Estimates for ideal, clean interfaces

cubic Th (110) with a cubic HoTl (100) overlayer by estimated r2SCAN+rVV10 => work of interfacial separation 2.39 J/m2
tetragonal RbAlF4 (111) with a W (100) (Im-3m) overlayer by estimated r2SCAN+rVV10 (remark: this method failed a lab check: work of separation) => work of interfacial separation 0.91 J/m2